crystal & symmetry & functional & energy of cohesion [eV/atom] \\
\hline
Sc7AlSe2S3 & Cmcm & ML-r2SCAN & 5.13 \\
Sr$_{2}$Cu$_{3}$Sb$_{3}$ & #83 & ML-r2SCAN+rVV10 & 3.68 \\
Fe$_{6}$NiSb$_{4}$ & #187 & ML-r2SCAN & 3.69 \\
C$_{4}$H$_{9}$NO$_{2}$S & #2 & ML-r2SCAN+rVV10 & 4.23 \\
Cr$_{6}$Co$_{18}$Ni$_{6}$Mo & #38 & ML-r2SCAN & 4.42 \\
LaIn$_{2}$Bi$_{3}$ & #15 & ML-r2SCAN+rVV10 & 3.27 \\
MoW$_{3}$Se$_{4}$S$_{4}$ & #96 & ML-r2SCAN & 5.08 \\
Hf$_{4}$TaC$_{4}$N & #87 & ML-r2SCAN & 7.95 \\
Zr$_{4}$Ti$_{3}$AlGa$_{2}$Ni$_{6}$ & #164 & ML-r2SCAN & 5.16 \\
Rh4Nb2Fe & P-1 & ML-r2SCAN & 6.03 \\
Fr3Fe2GaO6 & P2221 & ML-r2SCAN & 4.45 \\
B$_{3}$Ni$_{4}$Si$_{4}$ & #71 & ML-r2SCAN & 5.26 \\
Ir$_{3}$AgGa$_{2}$ & #123 & ML-r2SCAN & 5.17 \\
Rb$_{2}$Na$_{2}$BeP$_{2}$ & #166 & ML-r2SCAN+rVV10 & 2.58 \\
C$_{10}$H$_{10}$N$_{2}$ & #4 & ML-r2SCAN+rVV10 & 5.02 \\
FeZr(PO$_{4}$)$_{3}$ & #33 & ML-r2SCAN & 5.60 \\
Y$_{3}$GeTePd$_{2}$Au & #115 & ML-r2SCAN & 4.81 \\
Ba$_{3}$Zn$_{2}$O$_{5}$ & #31 & ML-r2SCAN & 4.63 \\
CsIr$_{2}$B$_{2}$ & #123 & ML-r2SCAN+rVV10 & 5.95 \\
Pt$_{4}$FeRu$_{3}$ & #139 & ML-r2SCAN & 5.85 \\
MgHf$_{2}$S$_{4}$ & #227 & ML-r2SCAN & 5.38 \\
Ag4SnTe5 & I4/m & ML-r2SCAN & 2.74 \\
Cs$_{3}$Sc$_{3}$ZrS$_{8}$ & #166 & ML-r2SCAN+rVV10 & 5.07 \\
Hf$_{2}$ZrCr$_{6}$N$_{5}$ & #63 & ML-r2SCAN & 5.56 \\
C16H16N2O2 & P-1 & ML-r2SCAN+rVV10 & 5.04 \\
Ti$_{4}$Ru$_{7}$P$_{6}$ & #229 & ML-r2SCAN & 5.76 \\
Ca$_{5}$Ti$_{2}$TeOsO$_{14}$ & #11 & ML-r2SCAN & 5.78 \\
Ca$_{3}$ZnO$_{4}$ & #129 & ML-r2SCAN+rVV10 & 5.29 \\
Lu$_{3}$PtFe$_{2}$ & #123 & ML-r2SCAN & 5.04 \\
Sc2RuPdIn2 & P4_2/nnm & ML-r2SCAN & 4.54 \\
In$_{3}$Hg$_{2}$C & #166 & ML-r2SCAN & 2.42 \\
CuSbSe & Pnma & ML-r2SCAN & 3.16 \\